Key facts about CsZnBP1.95V0.05O8
• ML-estimated band gap energy: 4.30 eV
Key facts about the rubidium manganese arsenide RbMn2As2
• ML-estimated Debye temperature Θ_D: 220 K
Key facts about the neodymium iron tin oxide Nd2FeSnO6
• ML-estimated band gap energy: 1.82 eV
Key facts about O7Sc0.6Si2Yb1.4
• ML-estimated thermal conductivity κ: 2.1 W m⁻¹ K⁻¹